olivine Tm2ZnS4 (110) surface, from the bulk band edges / ML-r²SCAN (remark: 4f levels left out) / E_vac − E_VBM 6.73 eV